CaTiO3/BaSn0.5Ti0.5O3 heterojunction on a (001) PbTiO3 substrate
functional: an ML model of a dielectric-dependent hybrid+SOC
remark: this method failed a lab check
valence-band edge of the first layer above that of the second layer: 0.39 eV

β-(In0.25Ga0.75)2O3/β-Al0.25In0.25Ga1.5O3 heterojunction on a (−201) β-Ga2O3 substrate
functional: an ML model of a dielectric-dependent hybrid+SOC
remark: this method failed a lab check
valence-band edge of the first layer above that of the second layer: 0.20 eV

PbZrO3/LaScO3 on Ba0.5Sr0.5TiO3(001)
functional: an ML model of a dielectric-dependent hybrid+SOC
remark: this method failed a lab check
valence-band edge of the first layer above that of the second layer: 0.81 eV

SrHfO3/SrSnO3 heterojunction on a (001) CaZrO3 substrate
functional: an ML model of a dielectric-dependent hybrid+SOC
remark: this method failed a lab check
valence-band edge of the first layer above that of the second layer: 0.24 eV

KNbO3/Ba0.5Pb0.5TiO3 heterojunction on a (001) BaZrO3 substrate
functional: an ML model of a dielectric-dependent hybrid+SOC
remark: this method failed a lab check
valence-band edge of the first layer above that of the second layer: -0.21 eV

β-(Al0.625Ga0.375)2O3/β-(Al0.75Ga0.25)2O3 heterojunction on a (001) β-Ga2O3 substrate
functional: an ML model of a dielectric-dependent hybrid+SOC
remark: this method failed a lab check
valence-band edge of the first layer above that of the second layer: 0.09 eV

LaScO3/KTaO3 heterojunction on a (001) AgTa0.25Nb0.75O3 substrate
functional: an ML model of a dielectric-dependent hybrid+SOC
remark: this method failed a lab check
valence-band edge of the first layer above that of the second layer: 0.22 eV

β-In0.5Ga1.5O3/β-Al1.5Ga0.5O3 on β-Ga2O3(010)
functional: an ML model of a dielectric-dependent hybrid+SOC
remark: this method failed a lab check
valence-band edge of the first layer above that of the second layer: 0.17 eV

LaScO3/AgNbO3 heterojunction on a (001) KNb0.5Sb0.5O3 substrate
functional: an ML model of a dielectric-dependent hybrid+SOC
remark: this method failed a lab check
valence-band edge of the first layer above that of the second layer: -0.79 eV

K0.5Na0.5TaO3/Ba0.5Ca0.5ZrO3 heterojunction on a (001) SrTiO3 substrate
functional: an ML model of a dielectric-dependent hybrid+SOC
remark: this method failed a lab check
valence-band edge of the first layer above that of the second layer: 0.07 eV

Y0.5Bi0.5ScO3/AgNbO3 on YAl0.25Ga0.75O3(001)
functional: an ML model of a dielectric-dependent hybrid+SOC
remark: this method failed a lab check
valence-band edge of the first layer above that of the second layer: 0.15 eV

Ba0.5Sr0.5Sn0.25Ge0.75O3/Sr0.5Ca0.5Zr0.5Ti0.5O3 on SrTiO3(001)
functional: an ML model of a dielectric-dependent hybrid+SOC
remark: this method failed a lab check
valence-band edge of the first layer above that of the second layer: 0.24 eV

SrZr0.25Sn0.75O3/LaGa0.25Sc0.75O3 heterojunction on a (001) La0.5Y0.5Ga0.25Sc0.75O3 substrate
functional: an ML model of a dielectric-dependent hybrid+SOC
remark: this method failed a lab check
valence-band edge of the first layer above that of the second layer: -0.69 eV

β-AlIn0.5Ga0.5O3/β-Al0.5In0.25Ga1.25O3 on β-Al0.75Ga1.25O3(001)
functional: an ML model of a dielectric-dependent hybrid+SOC
remark: this method failed a lab check
valence-band edge of the first layer above that of the second layer: 0.00 eV

KTa0.75Sb0.25O3/KNb0.25Sb0.75O3 heterojunction on a (001) KNbO3 substrate
functional: an ML model of a dielectric-dependent hybrid+SOC
remark: this method failed a lab check
valence-band edge of the first layer above that of the second layer: 0.00 eV

BaHf0.75Ti0.25O3/PbSnO3 heterojunction on a (001) Ca0.5Pb0.5HfO3 substrate
functional: an ML model of a dielectric-dependent hybrid+SOC
remark: this method failed a lab check
valence-band edge of the first layer above that of the second layer: -0.72 eV

K0.5Na0.5TaO3/Ba0.5Pb0.5TiO3 heterojunction on a (001) LaAl0.25In0.75O3 substrate
functional: an ML model of a dielectric-dependent hybrid+SOC
remark: this method failed a lab check
valence-band edge of the first layer above that of the second layer: -0.76 eV

BaZrO3/K0.5Na0.5TaO3 heterojunction on a (001) La0.5Bi0.5Al0.25In0.75O3 substrate
functional: an ML model of a dielectric-dependent hybrid+SOC
remark: this method failed a lab check
valence-band edge of the first layer above that of the second layer: -0.25 eV

La0.5Bi0.5AlO3/SrTiO3 heterojunction on a (001) LaAl0.75Lu0.25O3 substrate
functional: an ML model of a dielectric-dependent hybrid+SOC
remark: this method failed a lab check
valence-band edge of the first layer above that of the second layer: 0.04 eV

NaTaO3/KTa0.5Sb0.5O3 heterojunction on a (001) Ba0.5Pb0.5TiO3 substrate
functional: an ML model of a dielectric-dependent hybrid+SOC
remark: this method failed a lab check
valence-band edge of the first layer above that of the second layer: 0.31 eV

β-Al0.5In0.5GaO3/β-AlGaO3 heterojunction on a (−201) β-Al0.5In0.25Ga1.25O3 substrate
functional: an ML model of a dielectric-dependent hybrid+SOC
remark: this method failed a lab check
valence-band edge of the first layer above that of the second layer: 0.54 eV

KTa0.75Nb0.25O3/BiAl0.25Sc0.75O3 heterojunction on a (001) KNbO3 substrate
functional: an ML model of a dielectric-dependent hybrid+SOC
remark: this method failed a lab check
valence-band edge of the first layer above that of the second layer: -0.84 eV

β-In0.5Ga1.5O3/β-Al0.5In0.5GaO3 on β-Ga2O3(010)
functional: an ML model of a dielectric-dependent hybrid+SOC
remark: this method failed a lab check
valence-band edge of the first layer above that of the second layer: -0.17 eV

CaSn0.5Ge0.5O3/LaAl0.5In0.5O3 heterojunction on a (001) SrTiO3 substrate
functional: an ML model of a dielectric-dependent hybrid+SOC
remark: this method failed a lab check
valence-band edge of the first layer above that of the second layer: -0.46 eV

BiAl0.25Lu0.75O3/YLuO3 heterojunction on a (001) PbZr0.25Sn0.75O3 substrate
functional: an ML model of a dielectric-dependent hybrid+SOC
remark: this method failed a lab check
valence-band edge of the first layer above that of the second layer: 0.44 eV

β-Al1.25In0.25Ga0.5O3/β-(In0.125Ga0.875)2O3 heterojunction on a (001) β-Al0.5Ga1.5O3 substrate
functional: an ML model of a dielectric-dependent hybrid+SOC
remark: this method failed a lab check
valence-band edge of the first layer above that of the second layer: -0.24 eV

SrTiO3/BaSn0.25Ti0.75O3 on SrTi0.75Ge0.25O3(001)
functional: an ML model of a dielectric-dependent hybrid+SOC
remark: this method failed a lab check
valence-band edge of the first layer above that of the second layer: 0.27 eV

NaTaO3/SrTiO3 heterojunction on a (001) NaTaO3 substrate
functional: an ML model of a dielectric-dependent hybrid+SOC
remark: this method failed a lab check
valence-band edge of the first layer above that of the second layer: -0.64 eV

Ba0.5Pb0.5HfO3/PbHf0.25Sn0.75O3 heterojunction on a (001) BaSn0.5Ge0.5O3 substrate
functional: an ML model of a dielectric-dependent hybrid+SOC
remark: this method failed a lab check
valence-band edge of the first layer above that of the second layer: 0.02 eV

LaAl0.5Lu0.5O3/BaTi0.75Ge0.25O3 on BaTiO3(001)
functional: an ML model of a dielectric-dependent hybrid+SOC
remark: this method failed a lab check
valence-band edge of the first layer above that of the second layer: 0.09 eV

β-AlIn0.25Ga0.75O3/β-(Al0.75In0.25)2O3 heterojunction on a (010) β-Al0.25Ga1.75O3 substrate
functional: an ML model of a dielectric-dependent hybrid+SOC
remark: this method failed a lab check
valence-band edge of the first layer above that of the second layer: 0.16 eV

LaScO3/AgNbO3 heterojunction on a (001) Sr0.5Pb0.5Hf0.25Sn0.75O3 substrate
functional: an ML model of a dielectric-dependent hybrid+SOC
remark: this method failed a lab check
valence-band edge of the first layer above that of the second layer: -0.84 eV